Estimated by a model fitted to DFT

| Compound | Space group | System | Method | Remark | Result |
|---|---|---|---|---|---|
| zinc blende indium phosphide | No. 216 | fluorine atom occupying a phosphorus lattice site complexed with a boron atom occupying an indium lattice site | ML-HSE06 | - | complex binding energy (B_In⁰ + F_P⁰ ⇌ (B_In–F_P)⁰, > 0 is attractive) 0.7 eV |
| rock salt tantalum carbide | - | diffusion of the O_Ta-V_Ta complex | estimated r2SCAN | - | migration barrier 5.18 eV |
| zinc-blende GaSb | F-43m | P on Sb's site next to Si on Sb's site | estimated HSE06 | - | complex binding energy (Fermi level at the conduction band minimum, > 0 is attractive) -0.05 eV |
| alpha-alumina | - | strontium atom occupying an aluminum lattice site complexed with a selenium atom occupying an oxygen lattice site | surrogate HSE06 | shallow levels aren't counted | charge-state transition level (0/−) referenced to the VBM 2.76 eV |
| A-lanthanum oxide | - | germanium atom occupying a lanthanum lattice site complexed with a chlorine atom occupying an oxygen lattice site | estimated HSE06 | - | complex binding energy (Cl_O⁺ + Ge_La³⁻ ⇌ (Cl_O–Ge_La)²⁻, > 0 is attractive) 1.44 eV |
| zinc blende gallium arsenide | No. 216 | chlorine interstitial complexed with a nitrogen atom occupying an arsenic lattice site | ML-estimated HSE06 | - | complex binding energy (Fermi level at the conduction band minimum, > 0 is attractive) 0.65 eV |
| HfO2 | P21/c | Ti migration by the interstitial mechanism, monoclinic, charge +3 | ML-estimated HSE06 | - | migration barrier 2.62 eV |
| diamond cubic silicon | - | iron interstitial complexed with a substitutional silver impurity | estimated HSE06 | - | complex binding energy (Ag_Si⁻ + Feᵢ⁰ ⇌ (Ag_Si–Feᵢ)⁻, > 0 is attractive) 1.15 eV |
| β-silicon nitride | - | interstitial carbon diffusion, -2 charge state | surrogate r2SCAN | - | migration barrier 1.02 eV |
| zinc blende aluminum arsenide | - | diffusion of the Cd_Al-V_Al complex, -4 charge state | surrogate HSE06 | - | migration barrier 1.91 eV |
| SiGe | F-43m | Co migration by the interstitial mechanism, ordered zinc-blende, charge 0 | estimated r2SCAN | - | migration barrier 0.42 eV |
| zinc blende ZnS | - | phosphorus atom occupying a zinc lattice site complexed with a chlorine atom occupying a sulfur lattice site | estimated HSE06 | - | complex binding energy (Cl_S⁺ + P_Zn⁺ ⇌ (Cl_S–P_Zn)²⁺, > 0 is attractive) -0.18 eV |
| monoclinic zirconia | No. 14 | copper interstitial complexed with an oxygen vacancy | surrogate HSE06 | - | complex binding energy (V_O⁰ + Cuᵢ⁻ ⇌ (V_O–Cuᵢ)⁻, > 0 is attractive) 1.34 eV |
| 4H-SiC | P63mc | O on Si's site next to Se on C's site | estimated HSE06 | shallow levels aren't counted | charge-state transition level (+/0) under the CBM 1.33 eV |
| ordered Hf₀.₅Zr₀.₅O₂ | No. 7 | gallium atom occupying a zirconium lattice site complexed with an iron atom occupying a hafnium lattice site, ordered alloy | estimated HSE06 | - | complex binding energy (Fermi level at the conduction band minimum, > 0 is attractive) -0.74 eV |
| 2H-tungsten diselenide | No. 194 | nickel interstitial complexed with a beryllium atom occupying a tungsten lattice site | surrogate HSE06 | - | complex binding energy (Be_W⁻ + Niᵢ⁺ ⇌ (Be_W–Niᵢ)⁰, > 0 is attractive) 1.18 eV |